# ML estimates for known or invented materials (not simulated directly)

the junction between In0.0625Al0.5Ga0.4375As and AlAs0.5P0.5 on a (001) GaAs substrate was studied in ML-HSE06 + SOC, where its estimated second layer's gap equals 1.9 eV.
Within ML-HSE06 + SOC, In0.9375Al0.0625As0.75Sb0.25/In0.125Al0.1875Ga0.6875Sb on In0.375Al0.625As(001) is found to have an estimated second layer's gap of 0.7 eV.
the junction between In0.25Ga0.75As0.4375P0.5625 and AlP0.6875Sb0.3125 on a (001) GaAs substrate was studied in ML-HSE06 + SOC, where its estimated second layer's gap equals 1.4 eV.
the junction between In0.375Ga0.625As and Ge on a (001) In0.125Ga0.875As substrate was studied in ML-HSE06 + SOC, where its estimated second layer's gap equals 0.62 eV.